Predictions of a model fitted to DFT for materials that may not exist.

1. BaGaAlTe4 (P4/nbm, no. 125), point defect La_Ba: ML-DFT-HSE06 (remark: further charges may be stable) (0/+1) charge transition level above the VBM 1.68 eV
2. Ti7La5N9 (Cm): ML-DFT-r2SCAN predicted band gap 0.00 eV
3. a-La0.73B0.27O1.5: ML-r²SCAN+rVV10 (remark: a learned potential made the glass) mass per unit volume 5.67 g/cc
4. LaLu0.75Al0.25O3/Ba0.5Ca0.5Sn0.75Ti0.25O3 heterojunction on a (001) SrHf0.25Ti0.75O3 substrate: an ML model of a dielectric-dependent hybrid + spin-orbit coupling (remark: this method failed a lab check) conduction band offset ΔE_c (positive if lower in the first layer) -2.36 eV
5. MgSe0.1875S0.8125/In0.5Al0.125Ga0.375P heterojunction on a (001) AlAs0.875Sb0.125 substrate: ML-HSE06 + spin-orbit coupling (remark: this method failed a lab check) valence band offset ΔE_v (positive if lower in the second layer) -1.78 eV
6. bilayer SbTe4Br: ML-r²SCAN+rVV10 (remark: this method failed a lab check) work of adhesion 0.298 J m-2
7. GeAsSe (Pnna, no. 52), (010)-oriented surface, from the bulk band edges: ML-r²SCAN+rVV10 valence band maximum below the vacuum level 5.81 eV
8. K7Ag2As3 (Cc): ML-DFT-r2SCAN shear modulus G 8.9 GPa
9. Bi2Sb3P3 (R3m, no. 160), (01-18)-oriented surface: an ML model of the study of adsorption in HSE06+D4 (starting from r²SCAN's structures) ΔE_H* (HSE06+D4) -0.05 eV
10. monolayer PdS2 on AuAl2(111): ML-r²SCAN+rVV10 with HSE06 band edges (remark: this method failed a lab check) n-type Schottky barrier 0.65 eV
11. Cd3(CO3)2 (P-1, no. 2): ML-DFT-HSE06 ε_∞ 3.32
12. Rb3Ni2P3Ir5 (P4/mmm): ML-vdW-DF3-opt2 formation energy per atom -0.33 eV/atom
13. CrCd6Hg6As23 (R-3c), (0001) surface: ML-r²SCAN+rVV10 work function 4.74 eV
14. Cd2HgZn3P4 (P-3m1, no. 164), (0001)-oriented surface: an ML model of the study of adsorption in HSE06+D4 (starting from r²SCAN's structures) HSE06-D4 adsorption energy of CO -0.31 eV
15. barium tetragermanate-type BaSi4O9 (P321, no. 150), point defect Tb_Ba: ML-DFT-HSE06 (remark: further charges may be stable; 4f levels left out) (0/+1) charge transition level above the VBM 4.87 eV
16. YZn(100) (Pm-3m)/MgAl2O4(100) (Fd-3m): ML-r²SCAN+rVV10 with HSE06 band edges (remark: this method failed a lab check) n-type Schottky barrier 2.35 eV
17. Ca2TaS4 (I4/mmm, no. 139): ML-r²SCAN+rVV10 shear modulus G 40.2 GPa
18. La6IrPt2N (P2_1/c, no. 14), (001)-oriented surface: ML-DFT-r2SCAN surface energy 0.80 J m-2
19. a-Ge0.26As0.16Sb0.04Te0.47S0.07: ML-r²SCAN+D3 (remark: a learned potential made the glass) formation energy per atom 0.04 eV/atom
20. MnCoAl14 (P4/mmm, no. 123), (100)-oriented surface: ML-DFT-r2SCAN surface energy 1.14 J m-2
21. Nb3Mo4 (I4/mmm), (112) surface: ML-DFT-r2SCAN work function 3.96 eV
22. RbMgH3 (P6_3/mmc, no. 194): ML-DFT-r2SCAN formation energy per atom -0.33 eV/atom
23. Ga0.8125In0.1875P/Ga0.4375Al0.5625As heterojunction on a (001) ZnSe substrate: ML-HSE06 + spin-orbit coupling (remark: this method failed a lab check) valence band offset ΔE_v (positive if lower in the second layer) -0.07 eV
24. LaH2 on AlAs(001): ML-r²SCAN with HSE06 band edges (remark: this method failed a lab check) n-type Schottky barrier 0.42 eV
25. VPd3 on β-Ga2O3(-201): ML-DFT-r2SCAN interface energy 1.21 J m-2
26. amorphous Bi48Ta30Hf22 oxide: ML-r²SCAN+rVV10 (remark: a learned potential made the glass) formation energy per atom -2.50 eV/atom
27. Mo, dilute Rh solute: ML-DFT-r2SCAN heat of solution ΔH_sol from the pure element 0.60 eV
28. PtTe5 (Cmmm), neutral Pt vacancy, Pt-rich: ML-DFT-r2SCAN formation energy 1.88 eV
29. interface between Au(111) and Mo-terminated Mo3Si(110): ML-r²SCAN+rVV10 (remark: this method failed a lab check) interfacial work of separation 3.45 J m-2
30. Ga3ScN4 (Cmcm, no. 63), carriers: holes: ML-HSE06 with spin-orbit coupling where it matters, averaged at 300 K, over all directions average effective mass of holes with the HSE06 hybrid functional 1.30 m0
31. interface between CoAl(110) and B-terminated HfB2(0001): ML-r²SCAN+rVV10 (remark: this method failed a lab check) interfacial work of separation 4.61 J m-2
32. Pt2SnO6 (C2/m, no. 12), point defect V_Pt: ML-r²SCAN+rVV10 with HSE06 band edges (remark: further charges may be stable) (-1/0) charge transition level above the VBM 1.63 eV